Surrogate-model predictions

Compound & Method & Remark & Result \\
\hline
P2$_1$/c MoO$_2$(10$\bar{1}$)/C2/m Sr$_2$Ru$_3$O$_{10}$(100) stack & ML-predicted r2SCAN+rVV10 & - & work per unit area to separate the interface into two free surfaces 0.6 J/m2 \\
NiAl(110) on GeO2(100) (rutile structure) & ML-predicted r2SCAN+rVV10 & this method failed a lab check: a work of adhesion's change between two substrates & reversible work per unit area to separate the interface into two free surfaces 1 J/m2 \\